Machine-learning estimates, not calculations

IrO2(100)/YPd3(100) by surrogate r²SCAN+rVV10 -> work of separation 3.4 J m⁻²